Estimates for ideal, clean interfaces

| crystal | theory | remark | work of separation W$_{sep}$ [J/m^2] |
|---|---|---|---|
| beryllium(0001) deposited on orthorhombic perovskite-type lanthanum scandate (100) | surrogate r2SCAN+rVV10 | this method failed a lab check: a work of adhesion's change between two substrates | 1.36 |
| P63/mmc C(0001) on C2/m Ni3Sn4(001) | surrogate r2SCAN+rVV10 | - | 0.39 |
| cubic V$_3$Sb(110)/cubic calcium(110) interface | surrogate r2SCAN+rVV10 | - | 2.29 |
| fcc aluminum(100)/hexagonal Ti$_2$GaC(0001) interface | surrogate r2SCAN+rVV10 | - | 4.04 |
| cerium(001) deposited on titanium dioxide (110) (brookite type) | surrogate r2SCAN+rVV10 | this method failed a lab check: a work of adhesion's change between two substrates | 2.54 |
| P-3m1 Ta2C(0001) on P63/mmc La(0001) | surrogate r2SCAN+rVV10 | - | 3.04 |
| Fm-3m ZrB12(100) on P63/mcm Ti5Si3(10-10) | surrogate r2SCAN+rVV10 | - | 4.6 |
| kagome CoSn(10$\bar{1}$0)/marcasite-type copper diselenide (001) interface | surrogate r2SCAN+rVV10 | - | 1.88 |
| nickel(001) deposited on anti-CdI2-type tantalum hemicarbide (01$\bar{1}$1) | surrogate r2SCAN+rVV10 | this method has passed no lab check, and failed one on pairs that react | 4.46 |
| hexagonal Ta$_5$N$_6$(0001)/fcc silver(111) interface | surrogate r2SCAN+rVV10 | - | 2.37 |
| cubic AuZn(110)/tetragonal Ga$_2$AsP(100) [zincblende (110)] interface | surrogate r2SCAN+rVV10 | this method failed a lab check: work of separation | 1.43 |
| cubic cobalt monosilicide (100)/cubic dititanium carbide (111) interface | surrogate r2SCAN+rVV10 | - | 4.66 |